README: all listed values are machine-learned estimates of what the stated method would give and should not be cited as calculations or measurements. Some random noise has been added.

The segregation energy (minimum dopant energy over interface sites minus its energy within the semiconductor) obtained with surrogate r2SCAN for one N atom in an interstitial position at the boundary between SiGe(001) and a film of VP4 (remark: an idealized interface) is -1.2 eV.
System: Ge substituting for Si placed at the Pt2Ge-on-Si(001) interface (remark: an idealized interface); functional: surrogate r2SCAN; dopant segregation energy (positive if the dopant prefers the semiconductor interior to every interface site): -0.4 eV.
We report the surrogate r2SCAN bulk-to-interface transfer energy (dopant energy at the best interface site minus that in the semiconductor) for the Se_Si substitutional defect at the interface of Nb4N5 (relaxed from COD 1539323) on Si(001) (remark: an idealized interface) as -2.0 eV.
Note on a substitutional P atom at an interface site in the Ag (fcc)/Ge(110) stack (remark: an idealized interface): interface segregation energy with surrogate r2SCAN is -1.1 eV.
The table lists the surrogate r2SCAN interface segregation energy for one Se atom in place of a host Si atom at the plane of contact between amorphous Hf0.9Si0.1O1.45N0.36 and SiGe(001) (remark: an idealized interface; a learned potential made the glass) as -1.27 eV.
Entry for a substitutional C atom sitting between the La5Si3 film and the SiGe(001) surface (remark: an idealized interface): surrogate r2SCAN dopant segregation energy (positive if the dopant prefers the semiconductor interior to every interface site) = -1.27 eV.
Within the surrogate r2SCAN approximation, the bulk-to-interface segregation energy for an extra Au atom between lattice sites at the plane of contact between NbPt2 and Si(111) (remark: an idealized interface) takes the value about -2.05 eV.
We consider Bi at a site normally held by Si at the interface of Si(111) with an overlayer of Lu (remark: an idealized interface), for which the surrogate r2SCAN dopant segregation energy (positive if the dopant prefers the semiconductor interior to every interface site) is -2.0 eV.
Our surrogate r2SCAN estimate of the bulk-to-interface segregation energy for the Pd interstitial at the Hf3Si2/Si(001) interface (remark: an idealized interface) is -1.4 eV.
Note that the surrogate r2SCAN dopant segregation energy (positive if the dopant prefers the semiconductor interior to every interface site) for a substitutional Be atom located at the SiGe(001)/amorphous Ca0.8Ge0.2O1.2 boundary (remark: an idealized interface; a learned potential made the glass) is about -0.4 eV.
Density functional theory with surrogate r2SCAN puts the bulk-to-interface transfer energy (dopant energy at the best interface site minus that in the semiconductor) for Ga on a host lattice site where ZrGe2 meets Ge(111) (remark: an idealized interface) at about -0.60 eV.
Within surrogate r2SCAN, the interfacial segregation energy for Pt at an interstitial site at the boundary between SiGe(110) and a film of Tm (hcp) (remark: an idealized interface) comes to -2.71 eV.
Here the interfacial segregation energy (energy at the preferred interface site, taking the semiconductor interior as zero) for an interface between amorphous Hf0.9Si0.1O1.45N0.36 and SiGe(001) containing a single Ni interstitial (remark: an idealized interface; a learned potential made the glass) is given by surrogate r2SCAN as -0.5 eV.
In surrogate r2SCAN, the interfacial segregation energy associated with a single Au interstitial sitting between the PtZn film and the Si(001) surface (remark: an idealized interface) is about -1.70 eV.
